Predictions of a model fitted to DFT for real and hypothetical materials (not simulated directly)

[ML-DFT (r2SCAN)] Er6 La1 S8 in #225: room-temperature resistivity = 28 μΩ-cm
[ML-DFT (r2SCAN)] Sr5V3O12Cl in P63/m: electron effective mass = 17 m_0
[ML-r2SCAN+rVV10 with HSE06 band edges] cubic Li2Te(111) contacted by cubic ScPd3(110) (remark: this method failed a lab check): Schottky barrier to the conduction band = 1.3 eV
[ML-RPBE] Fe7Ru3 in P4/mmm, (115) surface: RPBE ΔE_ads(*H) = -0.6 eV
[ML-DFT (r2SCAN)] B1 Mg3 O1 in #62: compression modulus = 92 GPa
[ML-RPBE] Fe2 Mg3 N10 Ti5(001) slab in #10: RPBE ΔE_ads(*H) = -0.4 eV
[ML-hybrid DFT (HSE06)] Mn3 Rb2 Se4 in #70, As dopant on a Se site (remark: further charges may be stable): (0/−) level relative to the valence band maximum = 1.1 eV
[ML-r2SCAN with hybrid band edges] a-Ta0.9Sm0.1O2.4 on top of 4H-SiC (remark: a learned potential made the glass; this method failed a lab check; 4f levels left out): conduction-band offset ΔEc (Ta0.9Sm0.1O2.4 minus 4H-SiC) = 0.3 eV
[ML-DFT (r2SCAN)] (Ga,Tb)Ox-inserted amorphous SiO2/HfO2 (inserted cations: 75% Ga, 25% Tb) (remark: a learned potential made the glass; this method failed a lab check; the HfO2 is largely crystalline): Vt shift = -0.05 V
[ML-DFT (r2SCAN)] Ge1 Os2 in #147, neutral vacant Os site, Os-rich regime: energy of formation = 0.5 eV
[ML-RPBE] Ca4 O18 Sr8 Zr3(10-14) slab in #167: RPBE ΔE_ads(*H) = 0.2 eV
[ML-HSE06 with spin-orbit coupling where it matters, over all directions] Al1 Ga1 Ge1 Se4 Sr1 in #26: electron effective mass = 0.4 m_0
[ML-r2SCAN with HSE06 band edges] Cs3Al2Si3 in P-1, Si vacancy (remark: further charges may be stable): (0/−) level relative to the valence band maximum = 1.0 eV
[ML-r2SCAN+rVV10] H16 N2 O5 P13 in #2: formation energy from the elements = -0.5 eV per atom
[an ML model of a dielectric-dependent hybrid+SOC] CaSnO3/Ba0.5Pb0.5SnO3 on BaSn0.25Ti0.75O3(001) (remark: this method failed a lab check): conduction-band edge of Ba0.5Pb0.5SnO3 above that of CaSnO3 = -0.8 eV
[ML-r2SCAN+rVV10] VN(100)/ML α-In2Se3 (octahedral In down) junction: Wad (unrelaxed) = 0.8 J/m^2
[ML-DFT (r2SCAN)] Ca3Ti2O7 in Cmcm: hole effective mass mp* = 3.1 m_0
[ML-r2SCAN with HSE06 band edges] K7 Na1 Po14 Rb8 Te2 Zr4 in #143, Ca dopant on a K site, in the growth regime where the defect forms most readily (remark: further charges may be stable): midgap formation energy = 0.3 eV
[ML-PBEsol+SOC] Co2 Cu2 Ga3 Zr6 in #227: room-temperature resistivity = 215 μΩ-cm
[ML-r2SCAN+rVV10] Bi2 S1 Te2 in #166, Bi_Te + Te_Bi antisite pair, charge: 0: E_f (close antisite pair) = 1.6 eV
[ML-r2SCAN+U] K4 Mo1 O4(001) slab in #2, from the bulk band edges: ionization potential (IP) = 1.9 eV
[ML-hybrid DFT (HSE06)] amorphous As–Te–Se–S (34 at.% As, 14 at.% Te, 48 at.% Se and 4 at.% S) (remark: a learned potential made the glass): estimated band gap Eg excluding band-tail states = 1.9 eV
[ML-r2SCAN+rVV10] CsCl-type TmTl(111) on a fcc Cu(110) substrate, coincidence cell 4 (remark: this method failed a lab check): work of separation = 2.8 J/m^2
[ML-r2SCAN+rVV10] As1 Se1 Sn2 in #166: formation energy from the elements = -0.2 eV per atom